Estimates for ideal, clean interfaces

## Ru2Si(010) covered by Sb2Te(0001)
estimated r²SCAN+rVV10 results
work of interfacial separation: 1.6 J/m2

## Sb2TeSe2(0001) covered by YZn(100)
estimated r²SCAN+rVV10 results
remark: this method failed a lab check: work of separation
work of interfacial separation: 2.5 J/m2

## tantalum disulfide (0001) covered by YNi2(110)
estimated r²SCAN+rVV10 results
work of interfacial separation: 2.6 J/m2

## molybdenum(110) covered by ditantalum nitride (10-10)
estimated r²SCAN+rVV10 results
work of interfacial separation: 4.4 J/m2